formula & space group & case & theory & remark & result \\
\hline
a-GaAsSeS (atomic ratio Ga:As:Se:S = 14:48:30:8) & - & - & ML-r²SCAN+D3 & a learned potential made the glass & E$_{form}$ -0.15 eV atom⁻¹ \\
Ni1 O5 Zn4 & C2/m & - & ML-r2SCAN & without LO-TO splitting & highest optical phonon frequency at Γ 507 1/cm \\
1L ZrS$_{2}$/Au(110) & - & - & ML-r²SCAN+rVV10 & - & unrelaxed W$_{sep}$ 0.82 J/m^2 \\
Ca1 Mg1 O11 S3 & P2$_{1}$ & - & ML-r2SCAN & - & ε(0) 5.92 \\
a-In$_{25.1}$Zn$_{12.3}$Ga$_{5.1}$O$_{57.5}$ & - & - & ML-r2SCAN & a learned potential made the glass & static dielectric constant 14.9 \\
O3 Sr1 Zr1 & R-3c & zirconium interstitial (Zr$_\text{i}$) & ML-HSE06 & further charges may be stable & (0/-) charge transition level above the VBM 4.86 eV \\
R-3c Ba3W2O9(11-23) on I-42d CuInSe2(110) & - & - & ML-r²SCAN+rVV10 & this method failed a lab check & work of separation per unit area 0.61 J/m^2 \\
K1 Li1 Se1 & P4/nmm & - & ML-r²SCAN+rVV10 & without LO-TO splitting & highest optical phonon frequency at Γ 375 1/cm \\
K2CuSb & P6522 & - & ML-HSE06 & - & predicted band gap E$_{g}$ 1.47 eV \\
LaAgMgTeO6 & P21 & - & ML-HSE06 & - & predicted band gap E$_{g}$ 3.54 eV \\
Cl9 I3 Ir4(211) surface & Im-3 & - & ML-r²SCAN+rVV10 & - & IP 6.14 eV \\
Al4 Be2 Rh1 & P2$_{1}$/c & - & ML-r2SCAN & - & compression modulus 120 GPa \\
Cd2 Nb2 O10 Pb1 Sr2 & P-1 & - & ML-r²SCANh & - & optical permittivity ε$_{opt}$ 4.48 \\
Br25 Cs8 Fe2 Ga3 Rb12 & C2 & - & ML-r²SCAN+rVV10 & - & hole effective mass m$_{h}$* 23.7 m0 \\
K(110) on top of B-terminated aluminium diboride-structured ScB$_{2}$(0001) & - & - & ML-r²SCAN+rVV10 & this method failed a lab check & interface separation energy 1.92 J/m^2 \\
rhombohedral Y$_{2}$C(0001)/monoclinic V$_{2}$O$_{5}$(001) stack & - & - & ML-r²SCAN+rVV10 & this method failed a lab check & work of separation per unit area 5.27 J/m^2 \\